Estimates, from a fitted model

# ML-estimated band gap [eV]; ML-estimated atomic volume [Å³]
Te0.04GaInS2Se0.96 | 2.5 24.8
Sr(BiSe2)2 | 0.60 28.9
ZnInPTe | 1.5 26.6
In0.9HP0.1O2 | 4.1 10.58
RbGe0.9Sn0.1Se3 | 1.9 31.0
SiAgIrS4 | 1.9 18.84
Ag2CaGeS4 | 1.9 21.7
Ba3Se4 | 1.8 32.7
Li6Pr2AlBi5 | 0.16 24.1
Ba4AlAgSe6 | 2.7 29.8
Na2Si2Hg3Se8 | 2.3 26.5
As8S2.86Se12.14 | 1.8 25.9
YbFe0.12Bi1.88ClO4 | 2.3 16.08
ordered MnTe0.5S0.5 | 2.2 23.3
ZnInCrO4 | 2.9 11.44
Na2CaGeS4 | 3.7 22.2
Na2Li2In2Ge3Se11 | 2.4 26.3
In0.55Ga0.45CuS2 | 1.9 20.1
MnFeN2 | 0.41 10.30
Rb2SnI4Br2 | 1.5 40.3
KScW3Se2O15 | 3.8 14.80
Cd0.9In0.1S | 2.5 25.0
ErPd3O4 [Pm-3n, #223] | 0.49 12.05
strontium selenogallate | 2.9 26.8